SrMnNpO5 [C2/c] was studied in ML-r2SCAN+U, where its energy separation to the next valence band of the same spin equals 0.17 eV.
Cs3AsSe4 [Pmn21] was studied in ML-r2SCAN+rVV10, where its m*h,∥c equals 6 mₑ.
BaCaAu [P21/c] was studied in ML-DFT (r2SCAN), where its optical reflectivity R at 550 nm equals 66 %.
Cs2CaThSe4 [P-1] was studied in ML-r2SCAN+rVV10, where its phonon free energy at 298 K equals -59 meV per atom.
Within ML-DFT (r2SCAN), Mg4Au2CuIn [R-3m] is found to have an imaginary part of the interband dielectric function at 1 eV of 40.
CsRbLi2ThSe4 [C2/m] was studied in ML-r2SCAN+rVV10 shifted to the HSE06 gap, where its absorption coefficient at 589 nm from direct transitions equals 0 per μm.
IrPd8Pt2 [C2/m] was studied in ML-DFT (r2SCAN), where its spin polarization P at the Fermi energy equals -28 %.
Within ML-r2SCAN+rVV10, ScCrO3 [R3c] is found to have an energetic preference for ferromagnetism over the lowest-lying alternative ordering of -7 meV per magnetic atom.